README: all listed values are machine-learned estimates of what the stated method would give and should not be cited as calculations or measurements. Some random noise has been added.

In the case of an extra Nb atom between lattice sites at the interface between Zr2Cu and Si(111) (remark: an idealized interface), the segregation energy (negative when the best interface site is more stable than a site inside the semiconductor) from ML-estimated r2SCAN is -1.2 eV.
Going by ML-estimated r2SCAN, the minimum segregation energy (interface minus semiconductor interior, at the most favourable site) for the B-on-Ge substitution at the junction of AuCu and Ge(110) (remark: an idealized interface) should be -0.1 eV.
[ML-estimated r2SCAN] The segregation energy (energy change on moving the dopant from inside the semiconductor to its most stable interface site) for the Mg-on-Si substitution at the junction of amorphous Ta0.7Ga0.3O2.2 and Si(001) (remark: an idealized interface; a learned potential made the glass) is -2.6 eV.
For P at a site normally held by Ge at an interface site in the Sc5Pb3/Ge(001) stack (remark: an idealized interface), the ML-estimated r2SCAN dopant segregation energy (best interface site relative to the semiconductor interior, negative if the interface is preferred) is -1.64 eV.
